According to ML-r2SCAN+rVV10, K4Ce3InAg4SeS8 (R-3m) has a formation energy E_f calculated with spin–orbit coupling (SOC) of -1.37 eV/atom.

At the ML-r2SCAN+rVV10 level, Sr6MgHg3Te2Se8 (C2/m) shows a DOS effective mass md* of the conduction band of 0.29 m₀.

According to ML-r2SCAN+rVV10, trigonal Sn6Cu3Ra2O9 (#162) has an abs((N_↑ − N_↓)/(N_↑ + N_↓)) at EF of 11.3 %.

At the ML-DFT (r2SCAN) level, tetragonal Ga3Rh4Sc (#139) shows a reflectance at 650 nm of 46.5 %.

At the ML-DFT (r2SCAN) level, orthorhombic Au7Cd7Mg14Y5N11 (#63) shows an imaginary part of the dielectric constant due to interband transitions at 5 eV of 5.61.

At the ML-r2SCAN shifted to the HSE06 gap level, tetragonal In2AlKF8 (#87) shows a double refraction at long wavelengths of 0.063.

At the ML-DFT (r2SCAN) level, monoclinic LaSb2 (#15) shows a volume per atom of 31.9 Å^3/atom.

According to ML-DFT (r2SCAN), rhombohedral ZnMn8Mg8Sr2 (#160) has a formation energy E_f calculated with spin–orbit coupling (SOC) of 0.05 eV/atom.

At the ML-DFT (r2SCAN) level, tetragonal VTi4O5 (#123) shows a percentage of solar radiation absorbed by an opaque slab of 45.3 %.

According to ML-HSE06 with spin–orbit coupling, Zn0.4375Mg0.5625S0.875Se0.125/AlAsSb (Sb fraction 0.75), strained to Ge (110) has an estimated band gap of AlAs0.25Sb0.75 of 0.77 eV.

According to ML-r2SCAN+U and HSE06, monoclinic Cr5MnY3O14 (#6) has a piezoelectric voltage constant g33 maximized over crystal orientation of 19 mV m/N.

According to ML-DFT (r2SCAN), orthorhombic Ca7Ge6 (#62) has an imaginary part of the dielectric constant due to interband transitions at 1 eV of 9.7.

According to ML-DFT (r2SCAN), tetragonal GaZn3Cu12 (#123) has an imaginary part of the dielectric constant due to interband transitions at 3 eV of 8.3.

At the ML-r2SCAN+rVV10 level, monoclinic LiGaN4H8 (#14) shows an elastic constant C44 of 8.5 GPa.

At the ML-DFT (r2SCAN) level, orthorhombic Bi2Ag2SrO9 (#63) shows an elastic constant C44 of 28.9 GPa.

According to ML-DFT (r2SCAN), Sc2SiS (R-3m) has an elastic constant C44 of 69.0 GPa.